Estimates, from a fitted model

# ML-estimated highest phonon frequency [meV]; ML-estimated atomic volume Ω [Å³]; ML-estimated characteristic Debye temperature [K]; ML-estimated thermal conductivity [W m⁻¹ K⁻¹]; ML-estimated polycrystalline bulk modulus [GPa]
CoFe2Na2CsF9 is 67.0, 13.67, 354, 1.5, 58
MgSrMo2O8 is 116, 14.26, 366, 2.8, 65
FeTi2CaO6 is 96.1, 10.81, 604, 2.4, 180
CsTiC2 is 163, 22.3, 247, 8, 40
CdTe2Br is 22.3, 32.1, 145, 0.70, 23
Fe2ZnMnO6 is 81.6, 9.99, 508, 4.5, 190
Ba3H4C5O10 is 335, 13.00, 267, 1.6, 34
Pt0.8Pd0.2 (Fm-3m, #225) is 25.0, 14.94, 244, 60, 270
TiSbRh is 29.0, 18.61, 332, 14, 140
Li2PtC2 is 230, 13.32, 338, 9, 70
PbMnSbF is 29.0, 21.7, 180, 3.7, 47
GdCr0.97Ir0.03O3 is 87.4, 11.17, 509, 4.2, 200
Al3SmB4Te12 is 95.8, 28.4, 183, 1.1, 28
Fe5PGa0.05B1.95 is 81.0, 9.75, 552, 12, 200
NiK5S4 is 49.5, 28.7, 222, 1.5, 22
CoFeSO is 73.4, 14.36, 332, 4.4, 100
Sr2Fe0.32Ni0.68Te0.91O6 is 93.1, 12.42, 408, 2.7, 140
CeAs4Pd6 is 30.9, 17.00, 234, 7.4, 120
IrRe3O8 is 95.4, 10.72, 462, 13, 290
Mo2Gd2Se2O13 is 120, 13.96, 302, 1.6, 64
CuKH3 is 215, 13.08, 323, 3.0, 20
VCeSrO4 is 80.8, 13.32, 449, 2.7, 130
LaVS4 is 58.5, 22.8, 264, 1.4, 52
Gd1.94BaPr0.06NiO5 is 92.3, 14.13, 345, 2.1, 130
Lu2Te3 is 19.3, 32.6, 184, 1.9, 39
KEu4B3N6 is 155, 16.21, 324, 4.2, 75
CuNiO2 is 73.9, 9.90, 439, 11, 150
Dy3Mg6Ta2Ga2Ni2 is 38.3, 20.6, 271, 15, 72
Zr3Ca3CCl22 is 76.3, 28.2, 191, 1.2, 13
Ce0.7Hf0.3O2 is 73.4, 12.92, 441, 7.0, 200
AlTa6Ge2 is 47.6, 16.82, 317, 12, 200
Ge0.91Sn0.1Te (R3m) is 19.5, 27.8, 206, 1.2, 35